Properties predicted by machine learning for possibly hypothetical materials (not calculations).

interface between VNi$_3$ and c-BN(110)
functional: ML-DFT-r2SCAN
interfacial energy: 3.8 J/m2

a-Ge–Te (54 at.% Ge and 46 at.% Te)
functional: ML-r²SCAN+rVV10
remark: a learned potential made the glass
energy of formation from the elements: 0.1 eV atom⁻¹

amorphous Zr36Bi35Si17Y12 oxide
functional: ML-DFT-r2SCAN
remark: a learned potential made the glass
static relative permittivity ε$_r$: 20

Tl$_2$SiSeS$_2$ (I4$_1$/amd, tetragonal)
functional: ML-HSE06+D3
predicted VBM–CBM gap: 2.0 eV

Al$_2$Ru$_3$Si$_3$ (P$\bar{1}$, triclinic), Be atom occupying an Al lattice site
functional: ML-r²SCAN with HSE06 band edges
remark: further charges may be stable
(0/-1) charge transition level above the VBM: 0.0 eV

Ti5Pd4Cu (Pmmm), (010) surface
functional: ML-RPBE
nitrogen adsorption energy calculated with the RPBE functional: -2.3 eV

tin(100) coating on β-gallia-structured gallium oxide (100)
functional: ML-r²SCAN+rVV10 with HSE06 band edges
Schottky barrier Φ$_n$: 0.5 eV

interface between platinum dialuminide and AlGaAs$_2$(001)
functional: ML-r²SCAN with HSE06 band edges
remark: this method failed a lab check
Schottky barrier Φ$_n$: 1.0 eV

In3Mo on amorphous HfO2
functional: ML-DFT-r2SCAN
remark: a learned potential made the glass; this method failed a lab check
metal gate effective work function: 4.0 eV

PdSn4 on c-BN(001)
functional: ML-r²SCAN with HSE06 band edges
remark: this method failed a lab check
Schottky barrier Φ$_n$: 3.3 eV

AlSrMgSbO$_6$ (F$\bar{4}$3m, cubic)
functional: ML-r²SCAN, quasi-harmonic to first order
r²SCAN orientation-averaged coefficient of linear thermal expansion at 300 K: 9 10⁻⁶/K

a-HfNbAlLaO$_x$ (Hf:Nb:Al:La = 47:35:12:6)
functional: ML-r²SCAN+rVV10
remark: a learned potential made the glass
mass density ρ$_m$: 6.7 g/cm³

RbVO$_3$ (rubidium metavanadate) (Pbcm, orthorhombic)
functional: ML-DFT-r2SCAN
optical dielectric constant calculated with r2SCAN: 3.0

ZnPt$_4$Sr (P$\bar{6}$m2, hexagonal), (11$\bar{2}$0) facet
functional: ML-DFT-r2SCAN
work function Φ: 4.3 eV

WAu2Co3 (P2/m)
functional: ML-DFT-r2SCAN
ω$_p$: 3.7 eV

TcNb$_9$Hf$_2$ (C2/m, monoclinic), (100) facet
functional: ML-DFT-r2SCAN
work function Φ: 4.4 eV

SrSe (strontium selenide) (Fm$\bar{3}$m, cubic), (331) facet, from the bulk band edges
functional: ML-r²SCAN+rVV10
valence band maximum below the vacuum level: 4.8 eV

GaTiO$_6$As (P$\bar{1}$, triclinic)
functional: ML-r²SCAN+rVV10
electron effective mass: 5 m_e

BaTe$_4$O$_9$ (C2/c, monoclinic), N atom occupying an O lattice site, growth conditions giving the lowest defect formation energy
functional: ML-r²SCAN with HSE06 band edges
remark: further charges may be stable
midgap formation energy: 2.9 eV

Rh$_2$V$_3$Ta$_3$ (R32, rhombohedral), (10$\bar{1}$1) facet
functional: ML-DFT-r2SCAN
adsorption energy E$_{ads}$ of S at the r2SCAN level: -3.6 eV

titanium aluminide (101) coating on magnesium aluminate (001)
functional: ML-r²SCAN+rVV10 with HSE06 band edges
Schottky barrier Φ$_n$: 2.7 eV

Al$_3$Be$_4$Ge$_2$As$_3$Te$_4$ (P222$_1$, orthorhombic), (001) facet
functional: ML-r²SCAN+rVV10
valence band maximum below the vacuum level: 5.1 eV

Sr2CaAl2Pt6 (Pmm2), (210) surface
functional: ML-RPBE
oxygen adsorption energy calculated with the RPBE functional: -0.7 eV

ZnRhNb (P$\bar{6}$2m, hexagonal)
functional: ML-DFT-r2SCAN
ω$_p$: 3.5 eV

Al$_8$Hg$_{15}$Ag$_8$BaS$_{32}$ (P2$_1$, monoclinic)
functional: ML-r²SCANh
formation energy: -0.7 eV atom⁻¹

crystalline Mo$_3$Ni on top of a-Al$_2$O$_3$, interfacial oxygen 2 nm⁻²
functional: ML-DFT-r2SCAN
remark: a learned potential made the glass; this method failed a lab check
metal gate effective work function: 4.4 eV

Ga27As26N (P1)
functional: ML-DFT-r2SCAN
remark: without LO-TO splitting
ω$_{max}$(Γ): 420 1/cm

Os$_3$Nb (Pm$\bar{3}$m, cubic), (221) facet
functional: ML-DFT-r2SCAN
work function Φ: 4.6 eV

a-SnBZrO$_x$ (Sn:B:Zr = 56:31:13)
functional: ML-r²SCAN+rVV10
remark: a learned potential made the glass
mass density ρ$_m$: 5.4 g/cm³

cobalt disilicide (111) contact to single-layer gallium telluride
functional: ML-r²SCAN+rVV10 with HSE06 band edges
remark: this method failed a lab check
Schottky barrier Φ$_n$: 1.3 eV

monolayer α-In2Se3 (tetrahedral In down) on TiC(100)
functional: ML-r²SCAN+rVV10
unrelaxed work of separation W$_{sep}$: 0.3 J/m2

orthorhombic molybdenum trioxide (100)/trigonal silica(10$\bar{1}$0) junction
functional: ML-r²SCAN+rVV10 with HSE06 band edges
hole barrier from MoO$_3$ into SiO$_2$: 0.2 eV